ML-DFT-r2SCAN predicts that a dilute As solute in Mg [Im-3m] has a heat of solution ΔH_sol from the pure element of -0.75 eV.
ML-r2SCAN+rVV10 predicts that the (001) ordered Cs0.25Na0.75LaZnBi2 surface [Amm2] has an electron work function of 1.72 eV.
ML-r2SCAN+rVV10 with HSE06 band edges gives P63/mmc Tl(0001) on F-43m AlSb(111)A, fit 2 (remark: this method failed a lab check) an n-type Schottky barrier of 1.04 eV.
ML-DFT-r2SCAN predicts that MnSmAg2 [C2/m] has a ΔH_f of -0.17 eV atom⁻¹.
ML-DFT-HSE06 predicts that Sr2Pb2LuCu3O8 [P4/mmm] has a predicted bandgap of 2.07 eV.
ML-DFT-r2SCAN gives neutral Va(Bi) in V6Bi5 [P3112] (bismuth-rich environment) a ΔE_f of 1.83 eV.
ML-r2SCAN+rVV10 predicts that amorphous Se22Si19Ge7Nb52 (remark: a learned potential made the glass) has a formation energy relative to the pure elements of -0.50 eV atom⁻¹.
ML-DFT-r2SCAN predicts that KBaScWO6 [P3m1] has a ΔH_f of -2.99 eV atom⁻¹.
ML-r2SCAN+rVV10 predicts that the (001) surface of Cd2TeS [Cm] has a γ_surf of 0.49 J m⁻².
ML-r2SCAN+rVV10 with HSE06 band edges predicts that the orthorhombic K2Se3(110)/rhombohedral SbI3(0001) interface, lattice match 2 has a valence band lineup (K2Se3 measured from SbI3) of 1.18 eV.
ML-DFT-r2SCAN gives CaB2H8 [Pmna] a high-frequency dielectric constant of 2.64.
ML-r2SCAN+rVV10 with HSE06 band edges gives rock-salt InTe(110) on top of orthorhombic BaCO3(100), lattice match 2 (remark: this method failed a lab check) an n-type Schottky barrier of 3.10 eV.
ML-r2SCAN with HSE06 band edges gives HfRh on a GaP(110) substrate (remark: this method failed a lab check) an n-type Schottky barrier of 1.10 eV.
ML-r2SCAN+rVV10 gives a dilute Ru solute in Sb [R-3m] a heat of solution ΔH_sol from the pure element of 1.32 eV.
ML-r2SCAN+rVV10 with HSE06 band edges predicts that Ni(001) on CaWO4(001) has an n-type Schottky barrier of 1.37 eV.
ML-r2SCAN+rVV10 with HSE06 band edges predicts that the monoclinic CaGa4O7(20-1)/tetragonal GeO2(101) interface has a valence band lineup (CaGa4O7 measured from GeO2) of 0.15 eV.
ML-DFT-r2SCAN gives BaTiGe2O7 [C2] (remark: without LO-TO splitting) a highest-frequency Γ mode without LO–TO splitting of 865 1/cm.
ML-r2SCAN+rVV10 predicts that ordered Ba0.5Sr0.5Te0.5Se0.5 [P4/mmm] has a hole effective mass m_h* of 0.66 mₑ.
ML-r2SCAN+rVV10 predicts that Nb5Sn3 [P63/mcm] has a ΔH_f of -0.17 eV atom⁻¹.
ML-r2SCAN+rVV10 gives glassy YP (atomic ratio Y:P = 15:85, 3.318 g/cm3) (remark: a learned potential made the glass) a Young's modulus E of 155 GPa.
ML-r2SCAN+U gives NiFe2O4 [Imma] (remark: without LO-TO splitting) a highest-frequency Γ mode without LO–TO splitting of 690 1/cm.
an ML model of a learned potential predicts that glassy Ge–Ta–O–N (29.7 at.% Ge, 4.1 at.% Ta, 59.6 at.% O and 6.6 at.% N) has a density ρ of 3.92 g/cm³.
ML-DFT-r2SCAN gives Ba3Sr3GeAs2O12 [I4mm] a shear modulus of 50 GPa.
ML-HSE06+D3 gives neutral v(Se) in LuSiSe3 [P-31c] (selenium-rich environment) a ΔE_f of 3.22 eV.
ML-HSE06 on a learned potential's paths gives cesium vacancy hopping in Cs2Pd(CO3)2 [C2/m] (ion charge: 2, path: the easiest) a migration barrier of 0.58 eV.
an ML model of a dielectric-dependent hybrid+SOC gives the LaAl0.75Lu0.25O3/Ba0.5Sr0.5TiO3 heterojunction grown on SrTiO3(001) (remark: this method failed a lab check) a valence band lineup (LaAl0.75Lu0.25O3 measured from Ba0.5Sr0.5TiO3) of -0.03 eV.
ML-r2SCAN+rVV10 predicts that amorphous W65Si22Sn7Y6 oxide (remark: a learned potential made the glass) has a formation energy relative to the pure elements of -2.40 eV atom⁻¹.
ML-DFT-HSE06 gives Sb(Sn) in Tb3CuSnS7 [P63] (remark: further charges may be stable; 4f levels left out) a trap level E_t − E_v (−/0) of 1.46 eV.
ML-DFT-r2SCAN gives CsSe4S5 [P-1] an optical dielectric constant calculated with r2SCAN of 5.40.
ML-DFT-HSE06 gives gamma-MnP4 a predicted bandgap of 1.60 eV.
ML-DFT-r2SCAN predicts that AgCdBeBS4 [I-4] has an optical dielectric constant calculated with r2SCAN of 6.02.
ML-r2SCAN+rVV10 predicts that the (001) surface of Hf2Sc14Al21Ni8Bi3 [Cm] has an electron work function of 4.05 eV.